Machine-learning estimates, not calculations

Crystal	Space group	System	Method	Remark	Result
m-HfO2	-	O_i–La_Hf pair	ML-predicted HSE06	shallow levels aren't counted	ε(-/0) − E_v 1.26 eV
3C-SiC	F-43m	interstitial P (P_i) diffusion, 2+ charge state	ML-estimated HSE06	-	migration barrier 2.19 eV